Approximate values: calculated results with some random noise added.

Approximate DFT-HSE06 predicts the (0/−1) level's depth below the conduction band minimum for Mg on Al's site next to Mg on Al's site in wurtzite AlN (P63mc) to be 5.14 eV.
Q: What is the approximate PBE0 (−1/−3) level's depth below the conduction band minimum for the oxygen self-interstitial adjacent to phosphorus replacing silicon (Oᵢ–P(Si)) in quartz (SiO₂) (P3₂21, No. 154) (remark: the host may rearrange around P_Si–O_i(-3); P_Si–O_i(-3) may not be converged; at or just beyond a band edge in HSE06)? A: about -0.18 eV.
What does approximate PBE0 give for the (0/−1) level's depth below the conduction band minimum of Sc on Mg's site next to a vacancy of O in MgO (Fm-3m) (remark: at or just beyond a band edge in HSE06)? about 0.6 eV.
The (+1/0) level's depth below the conduction band minimum obtained with approximate DFT-HSE06 for tin replacing gallium adjacent to a gallium antisite on the arsenic site (Sn(Ga)–Ga(As)) in cubic GaAs (remark: Ga_As–Sn_Ga(+1) can rearrange into a lower defect; Ga_As–Sn_Ga(0) can rearrange into a lower defect) is about 1.4 eV.
Method: approximate DFT-HSE06; property: (+2/0) level's depth below the conduction band minimum; structure: lutetium replacing hafnium adjacent to carbon replacing oxygen (Lu(Hf)–C(O)) in monoclinic HfO₂; value: 2.49 eV.
Turning to a hydrogen interstitial defect adjacent to tin replacing zinc (Hᵢ–Sn(Zn)) in wurtzite ZnO (remark: Sn_Zn–H_i(+3) is lower with its parts further apart), the approximate DFT-HSE06 (+3/+1) level's depth below the conduction band minimum amounts to 0.68 eV.
For the (−1/−2) level's depth below the conduction band minimum for titanium replacing hafnium (Ti(Hf)) in m-HfO₂, the approximate DFT-HSE06 value is 0.65 eV.
For reference, the approximate DFT-HSE06 (0/−1) level's depth below the conduction band minimum for Hf on Zr's site next to interstitial F in monoclinic ZrO2 (P21/c) (remark: Hf_Zr–F_i can rearrange into a lower defect) is about 3.6 eV.
When calcium replacing indium (Ca(In)) in bixbyite In₂O₃ (Ia3̄, No. 206) (remark: the host may rearrange around Ca_In(+1)) is treated with approximate DFT-HSE06, the (+1/0) level's depth below the conduction band minimum is about 2.58 eV.
Approximate DFT-HSE06 puts the (+1/0) level's depth below the conduction band minimum for a fluorine interstitial defect adjacent to zirconium replacing hafnium (Fᵢ–Zr(Hf)) in monoclinic HfO₂ (P2₁/c, No. 14) (remark: Zr_Hf–F_i(+1) can rearrange into a lower defect; the host may rearrange around Zr_Hf–F_i(0); Zr_Hf–F_i can rearrange into a lower defect) at 5.1 eV.
Approximate DFT-HSE06 puts the (−2/−3) level's depth below the conduction band minimum for a missing silicon atom adjacent to phosphorus replacing silicon (V(Si)–P(Si)) in beta-Si₃N₄ (remark: the host may rearrange around P_Si–v_Si(-2); P_Si–v_Si can rearrange into a lower defect) at 3.06 eV.
Estimated (+3/+2) level's depth below the conduction band minimum for Sc on Al's site next to a vacancy of N in wurtzite AlN (P63mc) (approximate DFT-HSE06): 5.03 eV.
System: a missing boron atom adjacent to carbon replacing boron (V(B)–C(B)) in hexagonal BN; functional: approximate DFT-HSE06; (0/−1) level's depth below the conduction band minimum: 3.40 eV.
The approximate DFT-HSE06 result for the (+1/0) level's depth below the conduction band minimum of lithium replacing beryllium (Li(Be)) in α-BeO is 9.6 eV.
